Machine-learning estimates, not calculations

According to surrogate r2SCAN+rVV10, the hexagonal WN(10-10)/tetragonal ThCl4(001) interface (remark: this method failed a lab check: work of separation) has a work of separation of 0.3 J/m^2. According to surrogate r2SCAN+rVV10, the cubic BP(110)/orthorhombic CaSc2O4(001) interface has a work of separation of 1.6 J/m^2.